Properties predicted by machine learning for known or invented materials.

1. VCoSi/β-Ga₂O₃(001) Schottky junction: ML-r2SCAN with HSE06 band edges (remark: this method failed a lab check) electron barrier 0.26 eV
2. Pnma YCrO3(001) on P2/c ScNbO4(010): ML-r2SCAN+rVV10 (remark: this method failed a lab check) work of separation 2.00 J/m²
3. TlBa2FeO5 (Cmc21): ML-r2SCAN+U hole mass 5.3 m_e
4. a-Ga₃₃Mg₈.₈O₅₈.₂: ML-r2SCAN+rVV10 (remark: a learned potential made the glass) formation energy -2.18 eV/atom
5. Fm-3m ScAs(100) on I4/mmm Ba2ZrO4(001): ML-r2SCAN+rVV10 with HSE06 band edges (remark: this method failed a lab check) electron barrier 0.92 eV
6. Be₂SiS₂Br₄ (Ibam, no. 72), (510) surface: ML-r²SCAN surface energy 0.05 J/m2
7. SrCdS2 (P63mc): ML-r²SCAN (remark: without LO-TO splitting) highest zone-center phonon 303 cm-1
8. PdS₂ monolayer in contact with Re(101̄0): ML-r2SCAN+rVV10 unrelaxed work of separation 5.27 J/m²
9. C₁₈H₁₂Cl₃OP (P1̄, no. 2): ML-r2SCAN+rVV10 electron effective mass 6.5 m_e
10. interface of AlGaP (Al content 81.25%) with GaAsP (P content 87.5%) on GaP(110): ML-HSE06 + SOC (remark: this method failed a lab check) electron barrier from the first layer into the second 0.47 eV
11. Al₇NdO₁₂ (P1̄, no. 2): ML-HSE06 (remark: 4f levels left out) predicted band gap 6.39 eV
12. a-Ti₂₂.₁Al₁₃.₅O₆₄.₄: ML-r2SCAN+rVV10 (remark: a learned potential made the glass) density 3.69 g/cm³
13. SnB₃O₆ (R3, no. 146), (101̄1) surface: ML-r²SCAN ionization potential 7.03 eV
14. WSi₂N₄ monolayer in contact with Ti₃C₂Cl₂: ML-r2SCAN+rVV10 with HSE06 band edges (remark: this method failed a lab check) electron barrier 1.90 eV
15. NaSr3TaO6 (R-3c): ML-r²SCAN (remark: without LO-TO splitting) highest zone-center phonon 716 cm-1
16. La₃Ir₂Rh₁₃W₂ (P6̄2m, no. 189), (101̄0) surface: ML-r2SCAN+rVV10 work function 3.68 eV
17. Mn₂C (Pbcn, no. 60), neutral vacant manganese site (Va_Mn), Mn-rich growth conditions: ML-r²SCAN formation energy 1.94 eV
18. SrTeIr₂O₆ (Cmmm, no. 65): ML-r²SCAN formation energy -1.23 eV/atom
19. P4₂/ncm AuBr(001)/Imma Zn₂SnO₄(100) [spinel (110)]: ML-r2SCAN+rVV10 (remark: this method failed a lab check) work of separation 0.37 J/m²
20. NaZr2(P2O7)2 (P-1): ML-r²SCAN formation energy -2.77 eV/atom
21. In₃AsO₇ (Cmcm, no. 63), (110) surface: ML-RPBE adsorption energy of H by RPBE -0.34 eV
22. interface of PbSn₀.₅Ti₀.₅O₃ with Ba₀.₅Pb₀.₅Hf₀.₅Ti₀.₅O₃ on Ba₀.₅Sr₀.₅Sn₀.₂₅Ge₀.₇₅O₃(001): an ML model of a dielectric-dependent hybrid + SOC (remark: this method failed a lab check) electron barrier from the first layer into the second 0.17 eV
23. Sr₁₇LaCrHf₆Ge₂O₃₆ (I4mm, no. 107): ML-r²SCAN bulk modulus 126 GPa
24. amorphous As36Ga6Te47Se11: an ML model of a learned potential density 5.19 g/cm³